Estimated by a model fitted to DFT

formula	functional	remark	W_sep [J/m^2]
rhombohedral Bi₃Se₄(0001)/tetragonal TiGa₃(001) interface	ML-r2SCAN+rVV10	-	1.7
full-Heusler Co₂FeSi(111)/cubic PbTe(100) interface	ML-r2SCAN+rVV10	this method failed a lab check: work of separation	2.1
tetragonal NbAs(001)/tetragonal TaAs(101) interface	ML-r2SCAN+rVV10	-	3.8
hexagonal SrAg₅(0001)/tetragonal BaHfN₂(001) interface	ML-r2SCAN+rVV10	this method failed a lab check: work of separation	0.8
orthorhombic CuTe(001)/tetragonal Ti₄O₅(101) interface	ML-r2SCAN+rVV10	-	2.1
rutile-type RuO₂(100)/orthorhombic Si₂N₂O(010) interface	ML-r2SCAN+rVV10	this method failed a lab check: work of separation	2.3
hexagonal YCu₅(101̄0)/cubic Ge(100) interface	ML-r2SCAN+rVV10	this method failed a lab check: work of separation	2.6
Si₃N₄(0001) (α-silicon nitride type)/Cr(110) interface	ML-r2SCAN+rVV10	this method failed its lab check	3.2
tetragonal CoPt(001)/cubic GaN(110) interface	ML-r2SCAN+rVV10	this method failed a lab check: work of separation	2.6
cubic CsPbCl₃(110)/tetragonal Cu₂HgGeS₄(001) interface	ML-r2SCAN+rVV10	-	0.3
body-centered cubic Mo(100)/monoclinic Nb₂Se(001) interface	ML-r2SCAN+rVV10	-	2.7
cubic GaN(110)/rhombohedral LaAlO₃(101̄4) interface	ML-r2SCAN+rVV10	-	2.4
B-ended CuAl2-structured Ta₂B(001)/Ba(110) interface	ML-r2SCAN+rVV10	this method has passed no lab check, and failed one on pairs that react	2.2
orthorhombic Ni₂Si(100)/β-Co(100) interface	ML-r2SCAN+rVV10	-	4.1
rhombohedral Ti₂O₃(112̄0)/tetragonal TaRu(101) interface	ML-r2SCAN+rVV10	-	3.7
fluorite-structured SrF₂(110)/Sr(111) interface	ML-r2SCAN+rVV10	this method failed a lab check: a work of adhesion's change between two substrates	0.5
P-3m1 Ta2C(10-10) on I-43d Cu15Si4(100)	ML-r2SCAN+rVV10	-	4.6
tetragonal MnIr(112)/rhombohedral Ti₅Al₂C₃(0001) interface	ML-r2SCAN+rVV10	-	4.6
cubic SrMg(111)/hexagonal Mn₅Ge₃(101̄0) interface	ML-r2SCAN+rVV10	-	1.9
hexagonal WN(0001)/hexagonal TiSe(101̄0) interface	ML-r2SCAN+rVV10	-	3.3
tetragonal NbAs(001)/cubic TaC(100) interface	ML-r2SCAN+rVV10	-	3
hexagonal Ta₂AlC(0001)/cubic LaS(100) interface	ML-r2SCAN+rVV10	-	2.2
CuAu-type NbIr(101)/cubic Pd₁₆S₇(110) interface	ML-r2SCAN+rVV10	-	3.6
M′-fergusonite-structured YTaO₄(1̄11)/Ca(001) interface	ML-r2SCAN+rVV10	this method failed a lab check: a work of adhesion's change between two substrates	1.1